{"compound": "ordered Ga0.6Al0.4N", "space_group": "P2_1", "method": "ML-r2SCAN", "energy of formation [eV per atom]": -1.05}
{"compound": "Li4ZnGa2", "space_group": "R3m", "method": "ML-r2SCAN, quasi-harmonic to first order", "mean linear thermal expansion at 300 K by r2SCAN [10⁻⁶/K]": 29.6}
{"compound": "BiAlV2O8", "space_group": "P-3m1", "system": "(10-16) surface", "method": "ML-PBEsol", "surface energy [J/m²]": 0.49}
{"compound": "SrTiSiSe5", "space_group": "C2/c", "method": "ML-r2SCAN", "mean electron mass [electron masses]": 0.75}
{"compound": "WRu3In2", "space_group": "Cmmm", "method": "ML-r2SCAN", "energy of formation [eV per atom]": -0.06}
{"compound": "NbAlSi7Tc4Pd", "space_group": "C2/m", "method": "ML-r2SCAN", "energy of formation [eV per atom]": -0.54}
{"compound": "Ag2S3", "space_group": "I41/acd", "system": "As on S's site", "method": "ML-r2SCAN+rVV10 with HSE06 band edges", "remark": "further charges may be stable", "transition level above valence band (0/-1) [eV]": 0.50}
{"compound": "Cs4K6Rb2Cd3As6", "space_group": "P2_1/c", "system": "calculated at 300 K", "method": "ML-r2SCAN+rVV10", "isotopically pure lattice thermal conductivity [W/(m K)]": 0.35}
{"compound": "β-Ga0.75Al1.25O3/β-In0.25Al0.75GaO3 heterostructure (substrate: β-Al0.75In0.5Ga0.75O3(001))", "method": "an ML model of a dielectric-dependent hybrid + spin-orbit coupling", "remark": "this method failed a lab check", "hole barrier from the first layer into the second [eV]": -0.13}
{"compound": "Mo66Al23Zr11 amorphous alloy", "method": "ML-r2SCAN", "remark": "a learned potential made the glass", "density [g/cm³]": 7.97}
{"compound": "amorphous In60Sn20Al20 oxide", "method": "ML-r2SCAN", "remark": "a learned potential made the glass", "static dielectric constant": 14.6}
{"compound": "RhIn–indium phosphide (100) interface", "method": "ML-r2SCAN", "interface energy [J/m²]": 0.71}